Estimated by a model fitted to DFT

When a copper interstitial paired with a hydrogen atom at an interstitial site in β-Ga2O3 is calculated with surrogate HSE06, the binding energy evaluated at mid-gap is -0.15 eV.
We ran surrogate HSE06 on a nickel interstitial beside hafnium in place of one zirconium atom in monoclinic ZrO2 (remark: shallow levels aren't counted) and found that its +3/+2 ionization level above the VBM is 0.85 eV.
When P on interstitial sites in the -1 charge state in SiC [F-43m] (3C) is calculated with ML-HSE06, the diffusion barrier is 1.64 eV.
When the Pd_Si-Sb_Si complex in diamond cubic Si is calculated with surrogate HSE06 (remark: shallow levels aren't counted), the (+1/0) level measured from the valence band maximum is 0.52 eV.
We ran ML-r2SCAN on the interstitial Cd atom in the 0 charge state in ZrSiO4 [I41/amd] (zircon-type) and found that its migration barrier is 0.29 eV.
When Sn-site Y with an adjacent Sn vacancy, q = -5 in rutile SnO2 is calculated with surrogate HSE06, the rate-limiting migration barrier is 2.8 eV.
We ran ML-HSE06 on a nearest-neighbor pair of an extra, interstitial sodium atom and a carbon atom at an interstitial site in cuprite Cu2O (remark: shallow levels aren't counted) and found that its 0/-1 thermodynamic level (from VBM) is 1.2 eV.
When Ag on Si's site next to Ga on Si's site in quartz (SiO2) [P3221] is calculated with surrogate HSE06, the binding energy of the -2 complex is -0.02 eV.
When the nearest-neighbour configuration of the Mn interstitial and one Zr atom in place of a host Hf atom in monoclinic HfO2 is calculated with ML-predicted HSE06 (remark: shallow levels aren't counted), the 0/-1 transition level relative to the CBM (downward) is 1.3 eV.
When the K_i defect as a nearest neighbour of one Se atom in place of a host O atom in Hf0.5Zr0.5O2 in hafnia's polar orthorhombic form, with Hf and Zr in alternate (001) planes is calculated with surrogate HSE06, the fixed-charge binding energy (q = -1) is 0.51 eV.
When the Li_i defect directly beside the B monovacancy in h-BN [P63/mmc] is calculated with ML-estimated HSE06, the association energy for v_B(-1) + Li_i(+1) → v_B–Li_i(0) is 2.75 eV.
When the N_O-S_O pair in HfSiO4 [I41/amd] is calculated with ML-predicted HSE06 (remark: shallow levels aren't counted), the +1/-1 ionization level above the VBM is 2.92 eV.
We ran surrogate HSE06 on a nearest-neighbor pair of an extra, interstitial nitrogen atom and lutetium on the gallium site in wurtzite GaN and found that its binding energy evaluated at mid-gap is 0.08 eV.
We ran surrogate HSE06 on C replacing an O atom paired with a vacancy on the Al site in alpha-Al2O3 [R-3c] and found that its defect-pair binding energy for C_O(+3) + v_Al(0) → C_O–v_Al(+3) is 7.51 eV.
We ran estimated HSE06 on Al substituting for Ge with B substituting for Ge as its nearest neighbour in rutile GeO2 and found that its binding energy with pair and constituents neutral is 0.99 eV.
We ran surrogate HSE06 on a complex of I occupying one O site and an extra Mn atom between lattice sites at nearest-neighbour separation in bixbyite In2O3 and found that its complex binding energy for total charge +4 is -1.11 eV.